compound  symmetry  functional  excess of the least direct gap over the band gap by DD-r2SCANH [eV]
Sr2ZnSbP  Cmc21  ML-DD-r2SCANH with spin-orbit coupling  0.350
trigonal LaAu3O6  P-3m1  ML-DD-r2SCANH with spin-orbit coupling  0.099